Machine-learning estimates, not calculations

{"compound": "LaAlO3", "space_group": "R-3c", "system": "Hf migration by the interstitial mechanism, rhombohedral, charge +4", "method": "ML-predicted r²SCAN", "migration barrier [eV]": 2.9}
{"compound": "rutile GeO2", "system": "vacancy-mediated niobium diffusion on the germanium sublattice, q=-3", "method": "ML-r²SCAN", "migration barrier [eV]": 3.21}
{"compound": "GaP", "system": "nitrogen interstitial migration, q=0", "method": "ML-r²SCAN", "migration barrier [eV]": 1.36}
{"compound": "orthorhombic Si2N2O", "system": "boron interstitial migration, q=+1", "method": "estimated HSE", "migration barrier [eV]": 1}